Crystal  Space group  Case  Functional  Formation energy [eV]
LiBa₃AlSb₂Se₂  P2/m  neutral missing Se atom (VSe), selenium-rich environment  ML-r2SCAN  5.0
BaTa₃W₃N₉  P31m  neutral missing Ta atom (VTa), tantalum-rich environment  ML-r2SCAN  4.3
Mg₄RuO₆  R3̄c  neutral missing O atom (VO), oxygen-rich environment  ML-r2SCAN  4.6
La₃B₆C₂N  C2/m  neutral missing N atom (VN), nitrogen-rich environment  ML-r2SCAN  3.3
Bi₂Mg₉Te₆  P2₁2₁2₁  neutral missing Mg atom (VMg), magnesium-rich environment  ML-r2SCAN  1.8
Ti₂VO₆  Pmn2₁  neutral missing vanadium atom (Va_V), vanadium-rich environment  ML-r2SCAN  7.0
La₂Rh₄In₃  Cmce  neutral missing In atom (VIn), indium-rich environment  ML-r2SCAN  2.1
Ti₂SnSi  P2₁/m  neutral missing Si atom (VSi), silicon-rich environment  ML-r2SCAN  2.4
BaMg₂(AsO₄)₂  P2₁/c  neutral missing O atom (VO), oxygen-rich environment  ML-r2SCAN  2.7
Y₄IrIn  F4̄3m  neutral missing Y atom (VY), yttrium-rich environment  ML-r2SCAN  2.0
Ta₃GaN  Pm3̄m  neutral missing N atom (VN), nitrogen-rich environment  ML-PBEsol  1.6
In₂SiSe  I4₁/amd  neutral missing In atom (VIn), indium-rich environment  ML-r2SCAN  1.5
Zr₃SbN  Cmcm  neutral missing N atom (VN), nitrogen-rich environment  ML-r2SCAN  3.9
BiAgP2O7  P21/c  neutral O vacancy, O-rich  ML-r2SCAN  3.8
LaCuCdAs₂  P3m1  neutral missing As atom (VAs), arsenic-rich environment  ML-r²SCAN+rVV10  2.9
CaSiS₃  P2₁/c  neutral missing Ca atom (VCa), calcium-rich environment  ML-r²SCAN+rVV10  7.3
SrOIn₄  Cmcm  neutral missing In atom (VIn), indium-rich environment  ML-r2SCAN  0.4
NdAg₃Cr₄O₁₂  Im3̄  neutral missing O atom (VO), oxygen-rich environment  ML-r2SCAN  2.6
YSc2Pd2  P-3m1  neutral Y vacancy, Y-rich  ML-r2SCAN  2.3
CaLaNi₂Ge₂  P3̄m1  neutral missing Ge atom (VGe), germanium-rich environment  ML-r2SCAN  2.5
PdAu₂Si₂Se₆  Pbam  neutral missing Se atom (VSe), selenium-rich environment  ML-r²SCAN+rVV10  2.0
MgRhIrO₆  P3̄1c  neutral missing O atom (VO), oxygen-rich environment  ML-r2SCAN  2.0
LaPdGeO  P4/nmm  neutral missing O atom (VO), oxygen-rich environment  ML-r2SCAN  5.7
CaW₆O₁₂  R3̄  neutral missing O atom (VO), oxygen-rich environment  ML-r²SCAN+rVV10  5.2
AlGeO₃  P3̄1m  neutral missing O atom (VO), oxygen-rich environment  ML-HSE06  4.6
NaPd₃Ag₂  Imm2  neutral missing Pd atom (VPd), palladium-rich environment  ML-r2SCAN  0.7
Ca₂SnS₄  I4̄  neutral missing Ca atom (VCa), calcium-rich environment  ML-r²SCAN+rVV10  6.7
Ra₃Ti₃O₈  P4₃32  neutral missing O atom (VO), oxygen-rich environment  ML-r2SCAN  6.3
Ca₄Bi₃Pt  Pmm2  neutral missing Pt atom (VPt), platinum-rich environment  ML-r²SCAN+rVV10  1.2
La2IrGe3  C2221  neutral La vacancy, La-rich  ML-r²SCAN+rVV10  4.8
CsYMgSe3  Cmcm  neutral Se vacancy, Se-rich  ML-r²SCAN+rVV10  4.3
low-temperature LaIr₂Si₂  -  neutral missing Si atom (VSi), silicon-rich environment  ML-r2SCAN  3.1